| Compound | Space group | Theory | Mean sound speed [km/s] |
|---|---|---|---|
| BaLaHo3Co3Si5 | R-3m | ML-DFT (r2SCAN) | 3.0 |